Values estimated by a neural network for materials that may not exist (not simulated directly):

We ran ML-r2SCAN on SrCaSn (space group Pnma) and found that its static permittivity is 23.0.
When SnSbSe3 (space group P2_1/m) is calculated with ML-r2SCAN+rVV10, the bulk modulus is 34.3 GPa.
We ran ML-r2SCAN+rVV10 with HSE06 band edges on Pbam PbZrO3(001) with a Fm-3m Pt(100) overlayer (remark: this method failed a lab check) and found that its electron barrier is 1.78 eV.
We ran ML-r2SCAN on a-Ga0.39Y0.26La0.25Al0.1O1.5 (remark: a learned potential made the glass) and found that its formation energy is -3.08 eV/atom.
We ran ML-r2SCAN on (In,Yb)O_x-inserted amorphous SiO2/HfO2 at a cation dose of 3.6×10¹⁴ cm⁻² (50% In, 50% Yb) (remark: a learned potential made the glass; this method failed a lab check; the HfO2 is largely crystalline) and found that its threshold shift is -0.173 V.
We ran ML-r2SCAN on amorphous S74Sc26 oxide (remark: a learned potential made the glass) and found that its formation energy is -2.48 eV/atom.
When Si2Ir4PtO5 (space group P2/m) is calculated with ML-r2SCAN+rVV10, the plasma frequency is 4.54 eV.
We ran ML-HSE06 on IrSbP (001) (space group P2_1/c) (from the bulk band edges) and found that its ionization potential is 5.17 eV.